Estimated by a model fitted to DFT

Formula, Method, Remark, Ideal work of separation [J/m^2]
Fm-3m LaH2(111) on I4/m Ti5Se4(110), ML-r2SCAN+rVV10, -, 1.1
P42/mnm RuO2(100) on I-42d CuGaS2(110), ML-r2SCAN+rVV10, this method failed a lab check: work of separation, 0.8